Within ML-DFT (r2SCAN), a TaNi2 contact on BeTe(001) is found to have an interfacial energy of 1.4 J m-2.
a ScRh contact on AlP(110) was studied in ML-DFT (r2SCAN), where its interfacial energy equals 0.6 J m-2.
an YGe contact on AlN(0001) was studied in ML-DFT (r2SCAN), where its interfacial energy equals 1.8 J m-2.
Within ML-DFT (r2SCAN), a VZn3 contact on CdSe(0001) is found to have an interfacial energy of 0.6 J m-2.
Within ML-DFT (r2SCAN), MgCu2 on H-terminated diamond(110) is found to have an interfacial energy of 0.3 J m-2.
Within ML-DFT (r2SCAN), a HfGe contact on In2AsP(001) is found to have an interfacial energy of 0.4 J m-2.
Within ML-DFT (r2SCAN), a HfRh contact on In2AsP(001) is found to have an interfacial energy of 0.2 J m-2.
Within ML-DFT (r2SCAN), an AuCu3 contact on 6H-SiC(0001) is found to have an interfacial energy of 1.6 J m-2.
a Ta3B4 contact on ZnO(0001) was studied in ML-DFT (r2SCAN), where its interfacial energy equals -0.8 J m-2.
Within ML-DFT (r2SCAN), VIr3 on 3C-SiC(110) is found to have an interfacial energy of 2.1 J m-2.
Within ML-DFT (r2SCAN), a ZrC contact on InAs(110) is found to have an interfacial energy of 0.4 J m-2.
a WGe2 contact on InGaAs2(001) was studied in ML-DFT (r2SCAN), where its interfacial energy equals 1.3 J m-2.
YC2 on AlP(001) was studied in ML-DFT (r2SCAN), where its interfacial energy equals 0.0 J m-2.
a RhSi contact on 4H-SiC(000-1) was studied in ML-DFT (r2SCAN), where its interfacial energy equals 1.8 J m-2.
Within ML-DFT (r2SCAN), Pd3Sn on ZnTe(001) is found to have an interfacial energy of 0.8 J m-2.
ScAs on BAs(001) was studied in ML-DFT (r2SCAN), where its interfacial energy equals 1.1 J m-2.